Estimates, from a fitted model

Columns: ML-estimated highest optical phonon frequency [cm^-1]; ML-estimated room-temperature thermal conductivity [W/(m K)]; ML-estimated bulk modulus B [GPa]; ML-estimated volume per atom [Å³]; ML-estimated heat of formation [eV/at.]
Y3S4 is 330 3.90 90 21.6 -2.4
Eu2ReSi2Pd2Pb2 is 350 5.9 90 21.2 -0.58
Ni$_2$Si$_{0.96}$Ge$_{0.04}$O$_4$ is 890 7.0 200 9.57 -2.1
Na$_2$O$_8$V$_3$ is 940 2.44 51 12.77 -2.4
Ce8Ni4Cl7 is 250 1.43 44 24.7 -1.6
iodine monofluoride is 420 1.21 12 25.2 -0.9
TmHo$_2$S$_4$ is 330 4.73 80 22.2 -2.3
SbCu2HO5 is 2300 3.73 78 11.12 -1.2